Estimated by a model fitted to DFT

InGaZnO4 [P2/m], first-neighbour pair formed by Sn substituting for Zn and Si occupying one O site, an ordered alloy by estimated HSE06 (remark: shallow levels aren't counted) -> +6/+4 level relative to the VBM 1.01 eV
bixbyite Sc2O3, S_int, q = +2 by ML-predicted r2SCAN -> kinetic barrier to long-range diffusion 1.59 eV
bulk 2H-MoS2, Re atom occupying a Mo site next to substitutional Zn on the Mo sublattice by surrogate HSE06 -> binding energy with pair and constituents neutral 1.35 eV
wurtzite GaN, complex of beryllium at a gallium site and an Y_Ga substitution by ML-HSE06 -> binding energy of the neutral pair 0.36 eV